Values estimated by a neural network (not simulated directly)

[ML-r²SCAN+rVV10] Rb₄Fe₂S₅(0 0 1) slab (space group P1̄): surface energy per unit area = 0.27 J/m^2
[ML-r²SCAN+rVV10] Cu₃SnO₄ (space group Pnnm): hole mass = 3.9 m_0
[ML-r²SCAN+rVV10] Fd-3m Si(100) on P-4m2 HgCdTe2(100) [zincblende (110)] (remark: this method failed a lab check): interface separation energy = 1.22 J/m^2
[ML-r²SCAN with hybrid band edges] amorphous Ba0.6Be0.4S1 on GaN (remark: a learned potential made the glass; this method failed a lab check): conduction band discontinuity ΔEc (positive if higher in Ba₀.₆Be₀.₄S₁) = 1.33 eV